Surrogate-model predictions

crystal  method  remark  W_sep [J m⁻²]
GaP(111)B with a TiRu(111) overlayer  ML-r2SCAN+rVV10  this method failed a lab check: work of separation  3.87
Fd-3m ZnAl2O4(110) on F-43m AlAs(110)  ML-r2SCAN+rVV10  -  1.69